Formula; Space group; Case; Theory; Valence band maximum below the vacuum level [eV]
BiScO3; C2/m; (010) surface, from the bulk band edges; ML-DFT (r2SCAN); 5.05
Sc2Tc2O7; Fd-3m; (100) slab, from the bulk band edges; ML-hybrid DFT (HSE06); 5.44